Estimated by a model fitted to DFT

monoclinic HfO2 in P21/c, complex of a vacancy left by a missing Hf atom and one Ag atom in place of a host Hf atom at nearest-neighbour separation | estimated HSE06 (remark: shallow levels aren't counted) | thermodynamic charge transition level (0/-1) from the valence band: 0.92 eV
bulk hexagonal BN, C on B's site next to interstitial Ni | ML-estimated HSE06 (remark: shallow levels aren't counted) | transition level above valence band (0/-1): 4.08 eV